Au1 Ta4 Te1 W2 (Cmcm) | ML-r2SCAN meta-GGA | bulk modulus 138 GPa
Rh3PtGa2 (P2/m), neutral Pt vacancy, Pt-rich | ML-r2SCAN meta-GGA | E$_{form}$ 1.31 eV